Machine-learning estimates, not calculations

Compound & Method & Remark & Result \\
\hline
orthorhombic SrN6(011)/orthorhombic silver copper sulfide (110) & surrogate r2SCAN+rVV10 & - & separation work 0.4 J m-2 \\
tetragonal dihafnium silicide (101)/cubic TmMg(100) & surrogate r2SCAN+rVV10 & - & separation work 2.8 J m-2 \\
cubic zinc diselenide (100)/tetragonal Bi2OS2(001) & surrogate r2SCAN+rVV10 & - & separation work 0.3 J m-2 \\
rhombohedral KErTe2(0001)/trigonal magnesium bromide (0001) & surrogate r2SCAN+rVV10 & - & separation work 0.2 J m-2 \\
Im-3m W(100) on Pm-3m ScAl3(100) & surrogate r2SCAN+rVV10 & - & separation work 4.5 J m-2 \\
hexagonal Zr3Al3C5(0001)/tetragonal silver indium selenide (103) & surrogate r2SCAN+rVV10 & this method failed a lab check: work of separation & separation work 1.7 J m-2 \\
hexagonal zinc(0001)/cubic magnesium germanide (110) & surrogate r2SCAN+rVV10 & this method failed a lab check: work of separation & separation work 1.2 J m-2 \\
rhodium(001)/rock salt-type magnesium oxide (001) stack & surrogate r2SCAN+rVV10 & this method failed a lab check: a work of adhesion's change between two substrates & ideal work of separation (W_sep) 1.2 J m-2 \\
β-BeO2H2(001)/hexagonal lithium arsenide (10-11) & surrogate r2SCAN+rVV10 & - & separation work 0.8 J m-2 \\
hexagonal zinc(0001)/ζ-Fe2N-type ditungsten carbide (111) & surrogate r2SCAN+rVV10 & - & separation work 3.1 J m-2 \\
cubic nickel monoaluminide (110)/cubic scandium monoselenide (100) & surrogate r2SCAN+rVV10 & - & separation work 1.5 J m-2 \\
α-CaF2(111)/rhombohedral manganese titanate (01-12) & surrogate r2SCAN+rVV10 & - & separation work 0.9 J m-2 \\